orthorhombic Cu$_{3}$Sn (100) contact to cubic BaF$_{2}$ (111) / ML-r2SCAN+rVV10 with HSE06 band edges (remark: this method failed a lab check) / electron barrier height 3.38 eV
orthorhombic Fe$_{3}$C (010) contact to monoclinic Cu$_{2}$SnS$_{3}$ (010) / ML-r2SCAN+rVV10 with HSE06 band edges (remark: this method failed a lab check) / electron barrier height -0.06 eV
Fm-3m NbN(100) on I4/mmm Sr2ZnN2(110) / ML-r2SCAN+rVV10 with HSE06 band edges (remark: this method failed a lab check) / electron barrier height 0.07 eV
Fm-3m ThP(100) on Pnma YF3(010) / ML-r2SCAN+rVV10 with HSE06 band edges (remark: this method failed a lab check) / electron barrier height 2.30 eV